Machine-learning estimates, not calculations

compound, functional, remark, work of separation W_sep [J m⁻²]
zinc tin antimonide (110)/platinum dioxide (100), estimated r2SCAN+rVV10, -, 2.27
indium bismuthide (001)/strontium fluoride (111), estimated r2SCAN+rVV10, this method failed a lab check: work of separation, 0.23
SrGd2O4(001)/indium monoselenide (0001) (P-6m2), estimated r2SCAN+rVV10, -, 0.35
nickel carbide (11-23)/V3Ge(100), estimated r2SCAN+rVV10, -, 4.33